Estimated by a model fitted to DFT

We ran ML-estimated HSE06 hybrid DFT on the complex formed by the selenium vacancy and nickel at an interstitial site in sphalerite zinc monoselenide (remark: shallow levels aren't counted) and found that its trap level Et − Ev (0/+2) is 1.28 eV. We ran ML-predicted HSE06 hybrid DFT on the complex formed by a lanthanum-for-gallium substitution and a phosphorus-for-nitrogen substitution in wurtzite gallium mononitride (P63mc) (remark: shallow levels aren't counted) and found that its trap level Et − Ev (+1/+2) is 0.43 eV. We ran ML-HSE06 hybrid DFT on the complex formed by a rhenium-for-titanium substitution and a sulfur-for-oxygen substitution in antiferrodistortive strontium titanium trioxide (remark: shallow levels aren't counted) and found that its trap level Et − Ev (+3/+5) is 1.39 eV. When the complex formed by antisite antimony on the gallium sublattice and potassium at an interstitial site in zinc-blende gallium(III) antimonide (F-43m) is calculated with ML-estimated HSE06 hybrid DFT (remark: shallow levels aren't counted), the trap level Et − Ev (+2/+3) is 0.07 eV. We ran ML-estimated HSE06 hybrid DFT on the complex formed by a sulfur-for-oxygen substitution and the oxygen vacancy in indium gallium zinc oxide (P2/m) (modeled as an ordered alloy) (remark: shallow levels aren't counted) and found that its trap level Et − Ev (+2/+4) is 0.63 eV. When the complex formed by a hafnium-for-indium substitution and a sulfur-for-oxygen substitution in c-diindium trioxide is calculated with ML-HSE06 hybrid DFT (remark: shallow levels aren't counted), the trap level Et − Ev (+3/+5) is 0.54 eV. When the complex formed by a boron-for-hafnium substitution and an antimony-for-hafnium substitution in ordered Hf0.5Zr0.5O2 (Pc) (modeled as an ordered alloy) is calculated with estimated HSE06 hybrid DFT (remark: shallow levels aren't counted), the trap level Et − Ev (0/+1) is 0.92 eV. When B on Si's site next to K on Si's site in α-quartz SiO2 (P3221) is calculated with estimated HSE06 hybrid DFT (remark: shallow levels aren't counted), the trap level Et − Ev (−3/−2) is 4.22 eV. We ran ML-predicted HSE06 hybrid DFT on the complex formed by a silver-for-carbon substitution and hydrogen at an interstitial site in 4H-carborundum (remark: shallow levels aren't counted) and found that its trap level Et − Ev (−2/−1) is 2.05 eV. We ran ML-estimated HSE06 hybrid DFT on the complex formed by sulfur on a lattice site and beryllium at an interstitial site in cubic diamond (carbon) (remark: shallow levels aren't counted) and found that its acceptor ionization energy (−1/0) is 4.75 eV. We ran ML-predicted HSE06 hybrid DFT on the complex formed by a strontium-for-silicon substitution and a tungsten-for-silicon substitution in hafnium(IV) silicate (I41/amd) (remark: shallow levels aren't counted) and found that its trap level Et − Ev (+2/+3) is 0.37 eV. When N on Si's site next to Se on N's site in β-Si3N4 (P63/m) is calculated with ML-predicted HSE06 hybrid DFT (remark: shallow levels aren't counted), the trap level Et − Ev (0/+1) is 1.51 eV. We ran ML-HSE06 hybrid DFT on the complex formed by the aluminum vacancy and a nitrogen interstitial in wurtzite aluminium nitride (remark: shallow levels aren't counted) and found that its trap level Et − Ev (+2/+3) is 0.18 eV. When I on O's site next to Re on Hf's site in monoclinic HfO2 (P21/c) is calculated with ML-estimated HSE06 hybrid DFT (remark: shallow levels aren't counted), the trap level Et − Ev (−3/−2) is 5.45 eV. When interstitial Be next to interstitial Ni in β-Ga2O3 (C2/m) is calculated with surrogate HSE06 hybrid DFT (remark: shallow levels aren't counted), the trap level Et − Ev (+2/+3) is 2.35 eV. When the complex formed by a lutetium-for-aluminum substitution and cobalt at an interstitial site in theta-aluminum(III) oxide is calculated with ML-estimated HSE06 hybrid DFT (remark: shallow levels aren't counted), the acceptor ionization energy (−1/0) is 5.97 eV. When the complex formed by a molybdenum-for-boron substitution and the boron vacancy in boron nitride (F-43m) is calculated with ML-estimated HSE06 hybrid DFT (remark: shallow levels aren't counted), the trap level Et − Ev (+1/+2) is 1.35 eV. When the complex formed by a barium-for-aluminum substitution and lithium at an interstitial site in rhombohedral perovskite lanthanum aluminium oxide is calculated with ML-estimated HSE06 hybrid DFT (remark: shallow levels aren't counted), the trap level Et − Ev (+1/+2) is 0.91 eV. We ran surrogate HSE06 hybrid DFT on Ba on Ga's site next to C on As's site in zinc-blende GaAs (F-43m) (remark: shallow levels aren't counted) and found that its acceptor ionization energy (−1/0) is 0.46 eV. When Ga on Si's site next to a vacancy of Si in Si2N2O (Cmc21) is calculated with ML-HSE06 hybrid DFT (remark: shallow levels aren't counted), the acceptor ionization energy (−1/0) is 1.98 eV. We ran estimated HSE06 hybrid DFT on the complex formed by a chlorine-for-sulfur substitution and sodium at an interstitial site in 2H-tungsten(IV) sulfide (remark: shallow levels aren't counted) and found that its trap level Et − Ev (0/+1) is 1.39 eV.